| crystal | symmetry | system | functional | remark | result |
|---|---|---|---|---|---|
| K2MnV2O7 | P4_2/mnm | - | ML-HSE06 hybrid DFT | - | estimated E_gap 3.64 eV |
| Ga3Re | Fm-3m | - | ML-r2SCAN meta-GGA | - | mean linear CTE at 300 K 14.2 ×10⁻⁶ K⁻¹ |
| Fm-3m Al(111) on P42/mnm SnO2(100), fit 3 | - | - | ML-r²SCAN+rVV10 with HSE06 band edges | this method failed a lab check | electron injection barrier -0.54 eV |
| Mg5B2 | C2/c | (001) surface | ML-r2SCAN meta-GGA | - | electron work function 3.57 eV |
| Sc2LaC2 | P-3m1 | - | ML-r2SCAN meta-GGA | - | estimated E_gap 0.00 eV |
| junction between Al0.75In0.25P and In0.25Al0.75As0.75P0.25, (001) orientation, at the in-plane lattice constant of Si0.125Ge0.875 | - | - | ML-HSE06 + spin-orbit coupling | this method failed a lab check | conduction band step from the first layer to the second layer 0.25 eV |
| Al84P13Ga3 metallic glass | - | - | ML-r2SCAN meta-GGA | a learned potential made the glass; the modulus is about 15% above a fully relaxed glass's | modulus of elasticity in tension 85 GPa |
| monolayer BiOCl on CoSi2(111) | - | - | ML-r²SCAN+rVV10 | - | work per unit area to rigidly separate the interface 0.26 J/m2 |
| La3AuSnS7 | P6_3 | - | ML-DD-r²SCANH with spin-orbit coupling | - | estimated E_gap 2.99 eV |
| monolayer antimonene contacted by Pd (110) | - | - | ML-r²SCAN+rVV10 | - | work per unit area to rigidly separate the interface 3.13 J/m2 |
| Fe (100)/Ba2ZrO4 (001) | - | - | ML-r²SCAN+rVV10 with HSE06 band edges | this method failed a lab check | electron injection barrier 0.65 eV |
| Ba3As8S16 | C2/c | - | ML-r2SCAN meta-GGA | - | me* 1.31 mₑ |
| a-Ge62S22Sb16 | - | - | ML-r²SCAN+rVV10 | a learned potential made the glass | gravimetric density 4.82 g/cc |
| Sn (100) on top of AlF3 (10−10) (rhombohedral trifluoride structure) | - | - | ML-r²SCAN+rVV10 with HSE06 band edges | - | electron injection barrier 1.94 eV |
| amorphous Si88La7Sr5 oxide | - | - | ML-r²SCAN+rVV10 | a learned potential made the glass | modulus of elasticity in tension 65 GPa |
| NbMnRu2 | P4/mmm | - | ML-r2SCAN meta-GGA | - | E_f -0.32 eV atom⁻¹ |
| Sr2FeSbO6 | I4/mmm | - | ML-r²SCAN+U and HSE06 | - | static k value 23.0 |
| C2H6MnO6S | Fddd | - | ML-r2SCAN meta-GGA | - | static k value 5.70 |
| junction between InP0.0625As0.9375 and Ga0.125Al0.875Sb, (001) orientation, at the in-plane lattice constant of Zn0.125Cd0.875Se | - | - | ML-HSE06 + spin-orbit coupling | this method failed a lab check | valence band step from the second layer to the first layer -0.36 eV |
| Mg11InTe8S4 | P1 | (010) surface | ML-r2SCAN meta-GGA | - | surface energy 0.41 J/m2 |
| RaSeO3 | P2_1/m | - | ML-r2SCAN meta-GGA | - | modulus of rigidity (G) 22.4 GPa |
| amorphous Si62Ni31Hf7 oxynitride with 72% N | - | - | ML-r²SCAN with HSE06's shift | a learned potential made the glass; this method failed a lab check | estimated optical band gap (Tauc) 3.60 eV |
| Rh2SiSe5 | R-3m | - | ML-r²SCAN+rVV10 | - | B0 49.0 GPa |
| FrKSnS3 | C2/m | - | ML-r²SCAN+rVV10 | - | effective mass of a hole (m*h) 2.77 mₑ |
| Bi8PtSi7O28 | P1 | Br substitutional on O, in the growth environment that most promotes this defect | ML-r²SCAN with HSE06 band edges | further charges may be stable | E_form (EF at midgap) 2.38 eV |
| CuGaSe2 (copper gallium diselenide) | I-42d | Si substitutional on Ga, in the growth environment that most promotes this defect | ML-r²SCAN with HSE06 band edges | further charges may be stable | E_form (EF at midgap) 0.53 eV |
| 2L-Bi2O3 | - | - | ML-r²SCAN+rVV10 | this method failed a lab check | work of adhesion (Wad) 0.414 J/m2 |
| 2L-YAsS4 | - | - | ML-r²SCAN+rVV10 | this method failed a lab check | work of adhesion (Wad) 0.228 J/m2 |
| a-Ir69N17Cu10Si4 | - | - | ML-r2SCAN meta-GGA | a learned potential made the glass | gravimetric density 15.20 g/cc |
| rhombohedral GeTe (11-20) deposited on InGaAs2 (001) [zincblende (100)] | - | - | ML-r²SCAN+rVV10 | this method failed a lab check | ideal work of separation (W_sep) 0.70 J/m2 |
| Ba5CaS6 | P2_1/m | - | ML-HSE06 hybrid DFT | - | ε∞ 4.36 |
| Im-3m Li(110) on I4/mmm Mn3Ga(100), fit 2 | - | - | ML-r²SCAN+rVV10 | this method failed a lab check | ideal work of separation (W_sep) 1.80 J/m2 |